About these data: all values are estimated by a machine-learned model of the named method and are neither calculated nor measured. Some random noise has been added.

Modelling As on Sb's site next to interstitial N in zinc-blende GaSb (F-43m) with surrogate HSE, one finds that the binding energy of the complex (positive if bound) for neutral defects is 0.65 eV.
Checked the surrogate HSE association energy (energy released on pairing, with all species neutral) for the 1NN complex of a single sulfur adatom with the ruthenium adatom in ML MoSe2 and got 2.3 eV.
Result for N_O-Cl_i in hexagonal La2O3 (P-3m1), surrogate HSE level, complex binding energy (positive means attraction) for neutral pair from neutral constituents: about -0.09 eV.
Our surrogate HSE estimate of the binding energy Eb for neutral pair from neutral constituents (> 0 is attractive) for the O_i-Si_O associate in A-La2O3 is 3.2 eV.
For a complex of an interstitial F atom and a substitutional N impurity at the S site in 2H-MoS2, the surrogate HSE E_b (neutral defects, positive if bound) is 1.18 eV.
The surrogate HSE pairing energy (neutral pair from neutral constituents, energy cost of separating the pair) for the P(Al)–Si(O) center in corundum (aluminum oxide) is about 5.4 eV.
For As on O's site next to Sb on O's site in wurtzite BeO (P63mc), surrogate HSE gives the binding energy of the complex for neutral defects (positive = bound) as 2.2 eV.
The value we adopt for the surrogate HSE pairing energy (neutral pair from neutral constituents, > 0 is attractive) of interstitial sulfur neighboring interstitial aluminum in beta-trisilicon tetranitride is 4.4 eV.
Our surrogate HSE estimate of the E<sub>b</sub> (neutral defects, energy released on pairing) for a nearest-neighbor Cl<sub>i</sub>–Li<sub>i</sub> pair in bromellite (beryllium oxide) is about 4.91 eV.
Surrogate HSE complex binding energy for neutral defects (energy released on pairing) for a complex of a native Ti interstitial and an interstitial Au atom in anatase titanium dioxide: 0.80 eV.
Going by surrogate HSE, the E_bind (energy released on pairing) for neutral pair from neutral constituents for a complex of a sodium interstitial defect and a manganese interstitial defect (Naᵢ–Mnᵢ) in α-SnO (P4/nmm, no. 129) should be about -0.3 eV.
